# Properties predicted by machine learning for materials that may not exist (not simulated directly)

Formula  Theory  Remark  Mass density [g/cc]
non-crystalline HfAlScYOxNy (Hf:Al:Sc:Y = 65:24:7:4, O:N = 91:9)  ML-r2SCAN+rVV10  a learned potential made the glass  7.88
non-crystalline Ge₀.₁₉Sb₀.₂₃Te₀.₁₅Se₀.₄₃  ML-r2SCAN+rVV10  a learned potential made the glass  5.08
a-Ni₀.₆₇Si₀.₁₉B₀.₁₄  ML-r²SCAN  a learned potential made the glass  7.59
non-crystalline Ge₀.₂₂As₀.₀₉Sb₀.₀₆S₀.₆₃  ML-r2SCAN+rVV10  a learned potential made the glass  2.99